Estimates for ideal, clean interfaces

interface between Pb(111) and orthorhombic perovskite-structured LaInO3(100) | estimated r2SCAN+rVV10 (remark: this method failed a lab check: a work of adhesion's change between two substrates) | interface separation energy 0.82 J/m²